Machine-learning estimates, not calculations

{"formula": "rhombohedral lithium tantalate", "sg": "R3c", "case": "palladium interstitial migration, +1 charge state", "xc": "surrogate DFT-r2SCAN", "migration barrier [eV]": 1.26}
{"formula": "cubic indium phosphide", "sg": "F-43m", "case": "zirconium–selenium defect pair (ZrIn–SeP)", "xc": "ML-DFT-HSE06", "association energy for Se_P⁺¹ + Zr_In⁺¹ ⇌ (Se_P-Zr_In)⁺² (energy cost of separating the pair) [eV]": -0.43}
{"formula": "theta-alumina", "case": "strontium–magnesium defect pair (SrAl–MgAl)", "xc": "surrogate DFT-HSE06", "remark": "shallow levels aren't counted", "E_c − ε(+2/+1) [eV]": 6.4}
{"formula": "rock-salt tantalum carbide", "sg": "Fm-3m", "case": "diffusion of the Cd_C-V_C complex", "xc": "surrogate DFT-r2SCAN", "migration barrier [eV]": 5.91}
{"formula": "bixbyite indium oxide", "sg": "Ia-3", "case": "magnesium–iron defect pair (MgIn–FeIn)", "xc": "ML-predicted DFT-HSE06", "association energy for Fermi level at the host's own trapped hole's level (energy cost of separating the pair) [eV]": 0.18}
{"formula": "hexagonal La2O3", "sg": "P-3m1", "case": "In on La's site next to Sr on La's site", "xc": "estimated DFT-HSE06", "association energy for In_La⁰ + Sr_La⁺¹ ⇌ (In_La-Sr_La)⁺¹ (energy cost of separating the pair) [eV]": 0.53}
{"formula": "2H-WS2", "sg": "P63/mmc", "case": "B on W's site next to Si on S's site", "xc": "ML-predicted DFT-HSE06", "association energy for neutral defects (energy cost of separating the pair) [eV]": 1.5}
{"formula": "m-zirconia", "case": "hydrogen–indium defect pair (H_i–In_Zr)", "xc": "surrogate DFT-HSE06", "association energy for In_Zr⁻¹ + H_i⁻¹ ⇌ (In_Zr-H_i)⁻² (energy cost of separating the pair) [eV]": -0.08}
{"formula": "zirconium silicate", "sg": "I4_1/amd", "case": "germanium–arsenic defect pair (GeZr–AsO)", "xc": "ML-estimated DFT-HSE06", "remark": "shallow levels aren't counted", "ε(0/−1) − E_v [eV]": 2.98}
{"formula": "MgO", "sg": "Fm-3m", "case": "Mg on O's site next to interstitial Fe", "xc": "ML-DFT-HSE06", "remark": "shallow levels aren't counted", "ε(0/−1) − E_v [eV]": 5.04}
{"formula": "α-quartz germanium dioxide", "sg": "P3_121", "case": "zirconium–phosphorus defect pair (ZrGe–PGe)", "xc": "ML-predicted DFT-HSE06", "association energy for Fermi energy at mid-gap (energy cost of separating the pair) [eV]": 0.38}
{"formula": "β-gallium oxide", "sg": "C2/m", "case": "diffusion of the C_Ga-V_Ga complex, -2 charge state", "xc": "ML-DFT-HSE06", "migration barrier [eV]": 3.26}